# Approximate values from a learned model for known or invented materials (not simulated directly)

Task: estimate the ML-r2SCAN+rVV10 shifted to the HSE06 gap result for orthopyroxene LiInGe₂O₆.
Answer: limiting efficiency of a 0.5-micrometre-thick solar cell based on the direct absorption spectrum 0.0 %

Q: What does ML-r2SCAN+rVV10 shifted to the HSE06 gap give for S₁₁H₁₁ClN₂O₂ in P1̄?
A: The limiting efficiency of a 0.5-micrometre-thick solar cell based on the direct absorption spectrum is 0.5 %.

Q: What does ML-r2SCAN+rVV10 shifted to the HSE06 gap give for the barium vanadium telluride Ba₃VTe₅ in Pnma?
A: The limiting efficiency of a 0.5-micrometre-thick solar cell based on the direct absorption spectrum is 25.5 %.

Q: What does ML-r2SCAN+rVV10 shifted to the HSE06 gap give for the sodium strontium thorium selenide Na₂SrThSe₄ in P1̄?
A: The limiting efficiency of a 0.5-micrometre-thick solar cell based on the direct absorption spectrum is 2.2 %.

Task: estimate the ML-r2SCAN shifted to the HSE06 gap result for Nd₂B₈O₁₅ in P2/c.
Answer: limiting efficiency of a 0.5-micrometre-thick solar cell based on the direct absorption spectrum 0.0 %

Q: What does ML-r2SCAN+U+rVV10 shifted to the HSE06 gap give for Li3FeGe2I4Cl9 in P42/mmc?
A: The limiting efficiency of a 0.5-micrometre-thick solar cell based on the direct absorption spectrum is 8.0 %.

Task: estimate the ML-r2SCAN shifted to the HSE06 gap result for AuLi₂PSe₄ in I4̄2m.
Answer: limiting efficiency of a 0.5-micrometre-thick solar cell based on the direct absorption spectrum 17.6 %

Q: What does ML-r2SCAN shifted to the HSE06 gap give for GaLu(BO3)2 in R-3?
A: The limiting efficiency of a 0.5-micrometre-thick solar cell based on the direct absorption spectrum is 0.0 %.

Q: What does ML-r2SCAN+rVV10 shifted to the HSE06 gap give for the potassium thallium gold chloride K₄Tl₆Au₅Cl₃₅ in I4/mmm?
A: The limiting efficiency of a 0.5-micrometre-thick solar cell based on the direct absorption spectrum is 12.1 %.

Q: What does ML-r2SCAN+rVV10 shifted to the HSE06 gap give for Mg5GeSb2 in Pnma?
A: The limiting efficiency of a 0.5-micrometre-thick solar cell based on the direct absorption spectrum is 7.1 %.

Q: What does ML-r2SCAN+U shifted to the HSE06 gap give for columbite CdNb₂O₆?
A: The limiting efficiency of a 0.5-micrometre-thick solar cell based on the direct absorption spectrum is 0.0 %.

Q: What does ML-r2SCAN shifted to the HSE06 gap give for the calcium lanthanum lithium sulfide CaLaLiS₃ in Pnma?
A: The limiting efficiency of a 0.5-micrometre-thick solar cell based on the direct absorption spectrum is 2.3 %.

Task: estimate the ML-r2SCAN shifted to the HSE06 gap result for Ni₂InAlSeS₃ in P1.
Answer: limiting efficiency of a 0.5-micrometre-thick solar cell based on the direct absorption spectrum 27.8 %

Task: estimate the ML-r2SCAN shifted to the HSE06 gap+SOC result for the lithium chloride LiCl in Fm3̄m.
Answer: limiting efficiency of a 0.5-micrometre-thick solar cell based on the direct absorption spectrum 0.1 %

Task: estimate the ML-r2SCAN+rVV10 shifted to the HSE06 gap result for C₂₀H₁₈P₂O₆ in P1̄.
Answer: limiting efficiency of a 0.5-micrometre-thick solar cell based on the direct absorption spectrum 0.0 %

Q: What does ML-r2SCAN shifted to the HSE06 gap give for the aluminum niobium oxide AlNbO₄ in P2/c?
A: The limiting efficiency of a 0.5-micrometre-thick solar cell based on the direct absorption spectrum is 0.0 %.

Q: What does ML-r2SCAN+rVV10 shifted to the HSE06 gap give for B₁₈H₁₆S₂ in P2₁/c?
A: The limiting efficiency of a 0.5-micrometre-thick solar cell based on the direct absorption spectrum is 0.0 %.

Q: What does ML-r2SCAN+rVV10 shifted to the HSE06 gap give for C₁₂H₁₂N₄O₃ in P1̄?
A: The limiting efficiency of a 0.5-micrometre-thick solar cell based on the direct absorption spectrum is 6.8 %.

Q: What does ML-r2SCAN+U shifted to the HSE06 gap give for the zinc cobalt oxide ZnCoO₂ in Pna2₁?
A: The limiting efficiency of a 0.5-micrometre-thick solar cell based on the direct absorption spectrum is 10.2 %.

Task: estimate the ML-r2SCAN shifted to the HSE06 gap result for CsKH2 in R-3m.
Answer: limiting efficiency of a 0.5-micrometre-thick solar cell based on the direct absorption spectrum 1.0 %

Task: estimate the ML-r2SCAN+U shifted to the HSE06 gap result for SnP₄O₁₂ in C2.
Answer: limiting efficiency of a 0.5-micrometre-thick solar cell based on the direct absorption spectrum 0.0 %

Q: What does ML-r2SCAN+rVV10 shifted to the HSE06 gap give for the thallium samarium silver selenide TlSm₂Ag₃Se₅ in Cmcm?
A: The limiting efficiency of a 0.5-micrometre-thick solar cell based on the direct absorption spectrum is 15.7 %.

Q: What does ML-r2SCAN shifted to the HSE06 gap give for the chromium actinium fluoride Cr₇Ac₇F₃₄ in C2/m?
A: The limiting efficiency of a 0.5-micrometre-thick solar cell based on the direct absorption spectrum is 4.6 %.

Task: estimate the ML-r2SCAN+U shifted to the HSE06 gap result for ZnMn₂(P₂O₇)₂ in P1.
Answer: limiting efficiency of a 0.5-micrometre-thick solar cell based on the direct absorption spectrum 3.9 %

Task: estimate the ML-r2SCAN shifted to the HSE06 gap result for Ba3PtAl10O20 in C2/m.
Answer: limiting efficiency of a 0.5-micrometre-thick solar cell based on the direct absorption spectrum 0.0 %

Q: What does ML-r2SCAN shifted to the HSE06 gap give for the magnesium cobalt hydride Mg₂CoH₅ in I4mm?
A: The limiting efficiency of a 0.5-micrometre-thick solar cell based on the direct absorption spectrum is 13.4 %.

Task: estimate the ML-r2SCAN+U shifted to the HSE06 gap result for AlZn2Cr3Fe2Cu2O12 in Pmm2.
Answer: limiting efficiency of a 0.5-micrometre-thick solar cell based on the direct absorption spectrum 14.8 %

Q: What does ML-r2SCAN+rVV10 shifted to the HSE06 gap give for Ag2Pt(NH3)2(CN)6 in P-3m1?
A: The limiting efficiency of a 0.5-micrometre-thick solar cell based on the direct absorption spectrum is 0.0 %.

Task: estimate the ML-r2SCAN shifted to the HSE06 gap+SOC result for YN₂I₂ in C2/m.
Answer: limiting efficiency of a 0.5-micrometre-thick solar cell based on the direct absorption spectrum 1.5 %

Task: estimate the ML-r2SCAN+rVV10 shifted to the HSE06 gap result for RbSnHS₃ in C2/m.
Answer: limiting efficiency of a 0.5-micrometre-thick solar cell based on the direct absorption spectrum 3.7 %

Q: What does ML-r2SCAN shifted to the HSE06 gap give for BaSi2B2O8 in Pnma?
A: The limiting efficiency of a 0.5-micrometre-thick solar cell based on the direct absorption spectrum is 0.0 %.

Q: What does ML-r2SCAN shifted to the HSE06 gap give for the yttrium gallium oxide Y₃Ga₅O₁₂ in Ia3̄d?
A: The limiting efficiency of a 0.5-micrometre-thick solar cell based on the direct absorption spectrum is 0.0 %.